ML-DFT-r2SCAN predicts that In₃Zr deposited on a-ZrO₂ (remark: a learned potential made the glass; this method failed a lab check) has a metal gate effective work function of 3.93 eV.
ML-DFT-r2SCAN gives crystalline LaTa on amorphous Al2O3 (remark: a learned potential made the glass; this method failed a lab check) a metal gate effective work function of 3.34 eV.
ML-DFT-r2SCAN predicts that largely disordered Au3Hf on amorphous HfO2 (remark: a learned potential made the glass; this method failed a lab check) has a metal gate effective work function of 3.94 eV.
ML-DFT-r2SCAN gives PbSn deposited on a-Al₂O₃ (remark: a learned potential made the glass; this method failed a lab check) a metal gate effective work function of 4.20 eV.
ML-DFT-r2SCAN gives Zr3Ag on amorphous HfO2 (remark: a learned potential made the glass; this method failed a lab check) a metal gate effective work function of 3.52 eV.
ML-DFT-r2SCAN predicts that TaCo deposited on a-ZrO₂ (remark: a learned potential made the glass; this method failed a lab check) has a metal gate effective work function of 4.00 eV.
ML-DFT-r2SCAN predicts that Ir₃Pb deposited on a-HfO₂ (remark: a learned potential made the glass; this method failed a lab check) has a metal gate effective work function of 4.43 eV.
ML-DFT-r2SCAN predicts that Al3Au on amorphous Al2O3 (remark: a learned potential made the glass; this method failed a lab check) has a metal gate effective work function of 3.65 eV.